Te₉H₈O₄ [P1̄] was studied in ML-r2SCAN+rVV10, where its splitting of the top two valence bands equals 0.172 eV.